Machine-learning estimates, not calculations

Crystal, Space group, System, Functional, Remark, Result
Al2O3, R-3c, "I migration by the interstitial mechanism, corundum, charge +3", ML-r2SCAN, -, migration barrier 2.88 eV
rhombohedral perovskite LaAlO₃, -, Nb_{Al}-F_{O}, ML-predicted HSE06, -, binding energy (isolated defects minus complex) for F_{O}¹⁺ + Nb_{Al}⁰ + e⁻ → (F_{O}–Nb_{Al})⁰ 0.34 eV
rocksalt MgO, -, Naᵢ-Al_{Mg}, surrogate HSE06, -, "binding energy (isolated defects minus complex) for p-type limit, EF = Ev -0.35 eV"
zincblende BN, -, "I interstitial migration, charge state +1", ML-estimated HSE06, -, migration barrier 2.96 eV
zinc-blende InP, F-43m, B on In's site next to P on In's site, ML-HSE06, -, binding energy (isolated defects minus complex) for B_{In}⁰ + P_{In}⁰ → (B_{In}–P_{In})⁰ 0.22 eV
sinoite (Si₂N₂O), -, Crᵢ-P_{O}, ML-estimated HSE06, -, binding energy (isolated defects minus complex) for neutral pair from neutral constituents 2.79 eV
zinc-blende GaP, F-43m, "Si on Ga's site next to interstitial vanadium (V, which isn't a vacancy)", ML-HSE06, shallow levels aren't counted, charge-state transition level (1+/2+) referenced to the VBM 1.19 eV
zincblende SiC, -, O_{C}-Cl_{C}, estimated HSE06, -, binding energy (isolated defects minus complex) for neutral pair from neutral constituents 1.1 eV
ferroelectric orthorhombic HfO₂, -, V_{O}-Ba_{Hf}, ML-estimated HSE06, shallow levels aren't counted, charge-state transition level (2−/1−) under the CBM 1.1 eV
hexagonal La₂O₃, P3̄m1, interstitial vanadium atom neighboring O-site Cl, ML-HSE06, -, binding energy (isolated defects minus complex) for Cl_{O}¹⁺ + vanadiumᵢ²⁺ → (Cl_{O}–vanadiumᵢ)³⁺ -0.1 eV
wurtzite GaN, P63mc, W on Ga's site next to interstitial N, surrogate HSE06, shallow levels aren't counted, charge-state transition level (0/1+) under the CBM 0.81 eV
monoclinic InGaZnO₄, P2/m, "W_{In}-Ga_{Zn}, modeled as an ordered alloy", estimated HSE06, shallow levels aren't counted, charge-state transition level (2+/3+) referenced to the VBM 2.31 eV
monoclinic HfZrO₄, Pc, "Si_{Zr}-Sc_{Zr}, modeled as an ordered alloy", ML-estimated HSE06, shallow levels aren't counted, charge-state transition level (3−/2−) referenced to the VBM 5.21 eV
bcc Ta, -, migration of the In_{Ta}–V_{Ta} pair, estimated r2SCAN, -, migration barrier 1 eV
diamond (C), -, Cuᵢ-O_{C}, ML-estimated HSE06, shallow levels aren't counted, charge-state transition level (1−/0) referenced to the VBM 3.2 eV
diamond cubic Si, Fd-3m, Au on Si's site next to interstitial Cl, ML-HSE06, -, binding energy (isolated defects minus complex) for neutral pair from neutral constituents 1.64 eV
GaSb, F-43m, "Nb migration by the vacancy mechanism, zinc-blende, on Ga's site, paired with a vacancy of Ga, charge 0", surrogate HSE06, -, migration barrier 1.8 eV
bixbyite In2O3, Ia-3, K on In's site next to Mg on In's site, surrogate HSE06, -, binding energy (isolated defects minus complex) for K_{In}⁰ + Mg_{In}¹⁻ → (K_{In}–Mg_{In})¹⁻ 1.02 eV
2H-WS2, P63/mmc, interstitial Cr next to interstitial K, ML-HSE06, -, binding energy (isolated defects minus complex) for Crᵢ²⁺ + Kᵢ¹⁺ → (Crᵢ–Kᵢ)³⁺ -0.7 eV
InGaAs2, P-4m2, "H migration by the interstitial mechanism, ordered zinc-blende, charge -1", ML-r2SCAN, -, migration barrier 0.72 eV
BAs, F-43m, "Na migration by the vacancy mechanism, zinc-blende, on B's site, paired with a vacancy of B, charge -3", ML-predicted r2SCAN, -, migration barrier 3.69 eV
HfSiO4, I41/amd, Cd on Si's site next to In on Si's site, ML-estimated HSE06, shallow levels aren't counted, charge-state transition level (1−/0) referenced to the VBM 0.99 eV
wurtzite AlN, P6₃mc, Beᵢ-As_{N}, surrogate HSE06, shallow levels aren't counted, charge-state transition level (2+/4+) referenced to the VBM 0.11 eV
monoclinic ZrO₂, P2₁/c, Mnᵢ-Cᵢ, ML-HSE06, shallow levels aren't counted, charge-state transition level (0/1+) referenced to the VBM 3.4 eV
α-quartz SiO2, P3221, Se on O's site next to interstitial F, estimated HSE06, -, binding energy (isolated defects minus complex) for Se_{O}¹⁺ + Fᵢ⁰ → (Se_{O}–Fᵢ)¹⁺ 3.22 eV
anatase TiO2, I41/amd, B on Ti's site next to Nb on Ti's site, ML-HSE06, shallow levels aren't counted, charge-state transition level (1+/2+) referenced to the VBM 0.64 eV
cubic Cu₂O, Pn3̄m, Sc_{Cu}-F_{O}, ML-estimated HSE06, -, "binding energy (isolated defects minus complex) for n-type limit, EF = Ec 0.59 eV"
α-quartz GeO2, P3121, Be on Ge's site next to interstitial Cu, ML-HSE06, -, "binding energy (isolated defects minus complex) for n-type limit, EF = Ec 0.98 eV"
cubic Y₂O₃, -, In_{Y}-F_{O}, estimated HSE06, -, binding energy (isolated defects minus complex) for neutral pair from neutral constituents 0.49 eV
2H-MoS2, P63/mmc, Ge on Mo's site next to Ta on Mo's site, estimated HSE06, shallow levels aren't counted, charge-state transition level (2−/1−) referenced to the VBM 0.68 eV
ZnTe, F-43m, "P migration by the interstitial mechanism, zinc-blende, charge 0", ML-estimated r2SCAN, -, migration barrier 0.45 eV
Y3Al5O12, Ia-3d, "Ga migration by the interstitial mechanism, garnet, charge +1", surrogate HSE06, -, migration barrier 0.63 eV